Estimated by a model fitted to DFT

Calculations on I4/mmm KrF2(101) on R-3 ZnPdF6(01-12) with ML-estimated r²SCAN+rVV10 yield an interface separation energy of 0.3 J/m^2.
Calculations on Nb(110)/ReB$_2$(11$\bar{2}$0) with ML-estimated r²SCAN+rVV10 (remark: this method has passed no lab check, and failed one on pairs that react) yield a work of interfacial separation per unit area of 5.31 J/m^2.
With ML-estimated r²SCAN+rVV10, we obtain for Ir(001)/Pd$_2$Si(11$\bar{2}$1) (remark: this method has passed no lab check, and failed one on pairs that react) a work of interfacial separation per unit area of 4.33 J/m^2.
Calculations on Pnma TiSi(110) on I4/mmm MoSi2(101) with ML-estimated r²SCAN+rVV10 yield an interface separation energy of 2.99 J/m^2.
With ML-estimated r²SCAN+rVV10, we obtain for mullite-type Bi$_2$Al$_4$O$_9$(100) on top of cubic RuSi(110) an interface separation energy of 0.6 J/m^2.
With ML-estimated r²SCAN+rVV10, we obtain for α-Po(100) on top of hexagonal MoSe$_2$(0001) (remark: this method failed a lab check: work of separation) an interface separation energy of 0.44 J/m^2.
With ML-estimated r²SCAN+rVV10, we obtain for hexagonal NbSi$_2$(0001) on top of hexagonal NbN(10$\bar{1}$2) an interface separation energy of 3.8 J/m^2.
Calculations on fcc Rh(110) on top of trigonal CaCd$_2$P$_2$(10$\bar{1}$1) with ML-estimated r²SCAN+rVV10 (remark: this method failed a lab check: work of separation) yield an interface separation energy of 2.9 J/m^2.
Calculations on face-centered cubic Ag(111) on top of monoclinic YNbO$_4$(22$\bar{1}$) with ML-estimated r²SCAN+rVV10 (remark: this method failed a lab check: work of separation) yield an interface separation energy of 0.7 J/m^2.
With ML-estimated r²SCAN+rVV10, we obtain for orthorhombic SrSi$_6$N$_8$(110) on top of tetragonal LaCuOSe(101) an interface separation energy of 1.44 J/m^2.
Calculations on oP$_{10}$-CrB$_4$(101) on top of tetragonal CaHCl(001) with ML-estimated r²SCAN+rVV10 (remark: this method failed a lab check: work of separation) yield an interface separation energy of 0.61 J/m^2.
Calculations on P-3m1 La2O2S(0001) on P-3m1 La2O3(01-11) with ML-estimated r²SCAN+rVV10 yield an interface separation energy of 1.4 J/m^2.
Calculations on Pm-3m LaPd3(111) on Im-3m Na(100) with ML-estimated r²SCAN+rVV10 yield an interface separation energy of 1.18 J/m^2.
With ML-estimated r²SCAN+rVV10, we obtain for monoclinic TaAs$_2$(20$\bar{1}$) on top of tetragonal TiAl$_3$(001) an interface separation energy of 2.9 J/m^2.
With ML-estimated r²SCAN+rVV10, we obtain for P213 RhSi(100) on Pm-3m Sc3InN(100) an interface separation energy of 3.57 J/m^2.
Calculations on fcc Cu(100) on top of cubic LaZn(100) with ML-estimated r²SCAN+rVV10 yield an interface separation energy of 3.02 J/m^2.
Calculations on cubic TmAu(110) on top of orthorhombic SrCO$_3$(101) with ML-estimated r²SCAN+rVV10 (remark: this method failed a lab check: work of separation) yield an interface separation energy of 1.07 J/m^2.
With ML-estimated r²SCAN+rVV10, we obtain for Sr(111)/C49-type TiSi$_2$(010) (remark: this method has passed no lab check, and failed one on pairs that react) a work of interfacial separation per unit area of 1.81 J/m^2.
Calculations on orthorhombic HfSi(210) on top of tetragonal NbAs(001) with ML-estimated r²SCAN+rVV10 yield an interface separation energy of 3.57 J/m^2.
Calculations on cubic V$_3$Sb(100) on top of cubic NaBr(100) with ML-estimated r²SCAN+rVV10 (remark: this method failed a lab check: work of separation) yield an interface separation energy of 0.57 J/m^2.
With ML-estimated r²SCAN+rVV10, we obtain for P-3m1 Ta2C(0001) on I4122 CdAs2(100) (remark: this method failed a lab check: work of separation) an interface separation energy of 2.95 J/m^2.
With ML-estimated r²SCAN+rVV10, we obtain for orthorhombic Co$_2$Si(001) on top of TiO$_2$(101) (P4$_2$/mnm) (remark: this method failed a lab check: work of separation) an interface separation energy of 1.66 J/m^2.
With ML-estimated r²SCAN+rVV10, we obtain for antiperovskite Ti$_3$InN(110) on top of CaFe2O4-type SrY$_2$O$_4$(100) (remark: this method failed a lab check: work of separation) an interface separation energy of 1.49 J/m^2.
Calculations on hcp Os(0001) on top of rhombohedral KDyS$_2$(10$\bar{1}$4) with ML-estimated r²SCAN+rVV10 (remark: this method failed a lab check: work of separation) yield an interface separation energy of 1.43 J/m^2.
With ML-estimated r²SCAN+rVV10, we obtain for orthorhombic Nb$_5$B$_6$(010) on top of orthorhombic PbCl$_2$(001) (remark: this method failed a lab check: work of separation) an interface separation energy of 1.63 J/m^2.
With ML-estimated r²SCAN+rVV10, we obtain for rhombohedral Ba$_2$BiSbO$_6$(0001) on top of trigonal Mg$_3$Nb$_6$O$_{11}$(0001) an interface separation energy of 2.27 J/m^2.
Calculations on cubic LaMg$_2$(111) on top of tetragonal TiAl$_3$(112) with ML-estimated r²SCAN+rVV10 yield an interface separation energy of 2.08 J/m^2.
With ML-estimated r²SCAN+rVV10, we obtain for I4/mmm Y2BiO2(001) on Fm-3m Au(110) an interface separation energy of 2.97 J/m^2.
Calculations on body-centered tetragonal In(110) on top of cubic ZrC(100) with ML-estimated r²SCAN+rVV10 yield an interface separation energy of 1.62 J/m^2.
With ML-estimated r²SCAN+rVV10, we obtain for monoclinic Pt$_3$Si(110) on top of cubic KZnF$_3$(100) (remark: this method failed a lab check: work of separation) an interface separation energy of 0.99 J/m^2.
Calculations on oP$_{10}$-CrB$_4$(001) on top of cubic FeCo(110) with ML-estimated r²SCAN+rVV10 yield an interface separation energy of 4.83 J/m^2.
Calculations on cubic LaNi$_2$(111) on top of α-Ti$_3$AlC$_2$(0001) with ML-estimated r²SCAN+rVV10 yield an interface separation energy of 2.94 J/m^2.